Estimates from a network trained on simulations for known or invented materials:

The (010) surface of C6H8ClN3O5 (P-1) (from the bulk band edges) was studied in ML-r2SCAN, where its valence band maximum below the vacuum level equals 6.43 eV.

Within ML-r²SCAN+U, a (1 3 1) slab of FeOHBr (C2/m) (from the bulk band edges) is found to have a valence band maximum below the vacuum level of 5.76 eV.

Within ML-r²SCAN+U, a (1 1 1) slab of Ni$_4$Zn$_6$Mg$_2$S$_3$O$_9$ (C2/m) (from the bulk band edges) is found to have a valence band maximum below the vacuum level of 5.03 eV.

Within ML-r2SCAN, the (12-31) surface of NaLiMgSe2 (P3m1) (from the bulk band edges) is found to have a valence band maximum below the vacuum level of 5.01 eV.

The (01-1) surface of NaC6O3BrH2Cl2 (P-1) (from the bulk band edges) was studied in ML-HSE06, where its valence band maximum below the vacuum level equals 6.46 eV.

A (0 0 1) slab of rubidium niobium fluoride RbNbF$_6$ (P4$_2$/mcm) (from the bulk band edges) was studied in ML-r2SCAN, where its valence band maximum below the vacuum level equals 9.38 eV.

Within ML-HSE06, a (1 0 0) slab of C$_{14}$H$_{20}$CoCuTa$_4$O$_{12}$ (P$\bar{1}$) (from the bulk band edges) is found to have a valence band maximum below the vacuum level of 5.68 eV.

A (0 0 1) slab of AlMn$_2$SbO$_6$ (P2$_1$/c) (from the bulk band edges) was studied in ML-HSE06, where its valence band maximum below the vacuum level equals 6.28 eV.